Estimated by a model fitted to DFT

## HfO2 in Pca21, Ti on Hf's site next to interstitial Li
ML-HSE06 results
remark: shallow levels aren't counted
transition level above valence band (+2/+1): 0.45 eV